ML-r2SCAN+rVV10 gives zinc boron aluminum oxide glass (B/(Zn+B+Al) = 0.32, Al/(Zn+B+Al) = 0.2) (remark: a learned potential made the glass) an E_form of -2.3 eV per atom. ML-r2SCAN+rVV10 predicts that silicon gallium aluminum oxide glass (Ga/(Si+Ga+Al) = 0.2, Al/(Si+Ga+Al) = 0.19) (remark: a learned potential made the glass) has an E_form of -2.8 eV per atom. ML-r²SCAN gives non-crystalline Mg–Nb–Si (44 at.% Mg, 17 at.% Nb and 39 at.% Si) (remark: a learned potential made the glass) an E_form of -0.1 eV per atom. ML-r²SCAN predicts that amorphous Se90B4Nb6 (remark: a learned potential made the glass) has an E_form of -0.1 eV per atom. ML-r2SCAN+rVV10 predicts that Hf–Ge–Se glass (38 at.% Hf, 44 at.% Ge and 18 at.% Se) (remark: a learned potential made the glass) has an E_form of -0.6 eV per atom. ML-r2SCAN+rVV10 gives In–Sb–Te glass (4 at.% In, 6 at.% Sb and 90 at.% Te) (remark: a learned potential made the glass) an E_form of 0.1 eV per atom. ML-r2SCAN+rVV10 predicts that aluminum silicon tantalum oxide glass (Si/(Al+Si+Ta) = 0.3, Ta/(Al+Si+Ta) = 0.06) (remark: a learned potential made the glass) has an E_form of -3.1 eV per atom. ML-r2SCAN+rVV10 predicts that amorphous C85Ta9N6 at 2.705 g/cm³ (remark: a learned potential made the glass) has an E_form of 0.4 eV per atom. ML-r2SCAN+rVV10 gives Ta–C–N–H glass (47 at.% Ta, 17 at.% C, 5 at.% N and 31 at.% H, mass density 2.142 g cm⁻³) (remark: a learned potential made the glass) an E_form of -0.2 eV per atom. ML-r2SCAN+rVV10 predicts that GeLaHfYON glass (22.9 at.% Ge, 8.3 at.% La, 3.8 at.% Hf, 2.6 at.% Y, 48.1 at.% O and 14.4 at.% N) (remark: a learned potential made the glass) has an E_form of -2.2 eV per atom. ML-r2SCAN+rVV10 gives hafnium zinc indium zirconium oxide glass (Zn/(Hf+Zn+In+Zr) = 0.33, In/(Hf+Zn+In+Zr) = 0.26, Zr/(Hf+Zn+In+Zr) = 0.06) (remark: a learned potential made the glass) an E_form of -2.6 eV per atom. ML-r2SCAN+rVV10 predicts that aluminum niobium oxide glass (Nb/(Al+Nb) = 0.22) (remark: a learned potential made the glass) has an E_form of -3.1 eV per atom. ML-r2SCAN+rVV10 predicts that amorphous C78H22 at 2.269 g/cm³ (remark: a learned potential made the glass) has an E_form of 0.4 eV per atom. ML-r2SCAN+rVV10 gives aluminum lithium silicon oxide glass (Li/(Al+Li+Si) = 0.16, Si/(Al+Li+Si) = 0.06) (remark: a learned potential made the glass) an E_form of -3.1 eV per atom. ML-r2SCAN+rVV10 predicts that a-Hf0.48Si0.41Zr0.11Ox (remark: a learned potential made the glass) has an E_form of -3.4 eV per atom. ML-r2SCAN+rVV10 predicts that amorphous As21Se64Te15 (remark: a learned potential made the glass) has an E_form of 0.0 eV per atom.